At the ML-r²SCAN level, Tl₂CaCr₂O₈ (space group R3̄m) shows a predicted hydrostatic deformation potential of the lowest direct gap (dE/d ln V) of 5.5 eV.
According to ML-r2SCAN+U, Ba2MnZrO6 (space group P21/c) has a predicted hydrostatic deformation potential of the lowest direct gap (dE/d ln V) of -7.6 eV.
At the ML-r²SCAN level, Cd₂Cu₂LuF₁₁ (space group P3₂) shows a predicted hydrostatic deformation potential of the lowest direct gap (dE/d ln V) of 0.9 eV.
According to ML-r2SCAN+rVV10, C₁₂H₂₆F₂CaN₆O₈ (space group P1̄) has a predicted hydrostatic deformation potential of the lowest direct gap (dE/d ln V) of 0.5 eV.
According to ML-r2SCAN+U, BaNaCeFeO6 (space group F-43m) has a predicted hydrostatic deformation potential of the lowest direct gap (dE/d ln V) of -3.8 eV.
According to ML-r²SCAN, Mg₂PtO₄ (space group I4₁/a) has a predicted hydrostatic deformation potential of the lowest direct gap (dE/d ln V) of -2.4 eV.
At the ML-r²SCAN level, SrNb₂O₃(AsO₄)₂ (space group R3̄m) shows a predicted hydrostatic deformation potential of the lowest direct gap (dE/d ln V) of -1.0 eV.
At the ML-r2SCAN+U level, Mn₂Si₃O₁₀ (space group P2₁/m) shows a predicted hydrostatic deformation potential of the lowest direct gap (dE/d ln V) of -3.7 eV.
At the ML-r²SCAN level, Y3ScS6 (space group P21/m) shows a predicted hydrostatic deformation potential of the lowest direct gap (dE/d ln V) of 2.8 eV.
At the ML-r²SCAN level, NaGe₂O₆ (space group C2/c) shows a predicted hydrostatic deformation potential of the lowest direct gap (dE/d ln V) of -0.9 eV.
At the ML-r2SCAN+U level, Cu₂P₃C₁₂Br₁₀O₁₁ (space group P1̄) shows a predicted hydrostatic deformation potential of the lowest direct gap (dE/d ln V) of 0.1 eV.
According to ML-r2SCAN+rVV10, C7H6N4S (space group P-1) has a predicted hydrostatic deformation potential of the lowest direct gap (dE/d ln V) of 1.0 eV.
At the ML-r2SCAN+U level, Cs₂V₃W₄O₁₈ (space group I4̄) shows a predicted hydrostatic deformation potential of the lowest direct gap (dE/d ln V) of 1.0 eV.
At the ML-r2SCAN+rVV10 level, C₁₇H₂₃Br₂N₃O₂Zn (space group P1) shows a predicted hydrostatic deformation potential of the lowest direct gap (dE/d ln V) of 0.8 eV.
According to ML-r²SCAN, Rb₂Pd₃Se₄ (space group Fddd) has a predicted hydrostatic deformation potential of the lowest direct gap (dE/d ln V) of 0.6 eV.
According to ML-r2SCAN+rVV10, LaPO4 (space group P6222) has a predicted hydrostatic deformation potential of the lowest direct gap (dE/d ln V) of -6.6 eV.
At the ML-r²SCAN level, magnesium tungstate (space group Cmcm) shows a predicted hydrostatic deformation potential of the lowest direct gap (dE/d ln V) of 0.4 eV.
At the ML-r2SCAN+U level, V6Bi2Mo5O24 (space group P21212) shows a predicted hydrostatic deformation potential of the lowest direct gap (dE/d ln V) of 1.2 eV.
According to ML-r²SCAN, Rb₃V₅O₁₄ (space group P31m) has a predicted hydrostatic deformation potential of the lowest direct gap (dE/d ln V) of -0.1 eV.
According to ML-r²SCAN, SrYGaS₄ (space group P2₁/m) has a predicted hydrostatic deformation potential of the lowest direct gap (dE/d ln V) of 2.5 eV.
According to ML-r2SCAN+rVV10, Mo8H24Cu5N34 (space group P212121) has a predicted hydrostatic deformation potential of the lowest direct gap (dE/d ln V) of 0.7 eV.
At the ML-r²SCAN level, ordered Ta₂Se₁.₅S₁.₅ (space group P6₃22) shows a predicted hydrostatic deformation potential of the lowest direct gap (dE/d ln V) of -0.5 eV.
According to ML-r2SCAN+rVV10, CsCu(CO₃)(ONa) (space group P6₃/m) has a predicted hydrostatic deformation potential of the lowest direct gap (dE/d ln V) of -0.3 eV.